Estimates for ideal, clean interfaces

Pm-3n Nb3Au(110) on Cmcm TiSi2(021)
functional: ML-estimated r2SCAN+rVV10
work per unit area to separate the interface into two free surfaces: 4.21 J/m^2